GeV2S4 [P21/c]; ML-HSE06 hybrid DFT; estimated band gap: 1.31 eV
Cs2NbSe3 [Cmcm, #63]; ML-HSE06 hybrid DFT; estimated band gap: 1.39 eV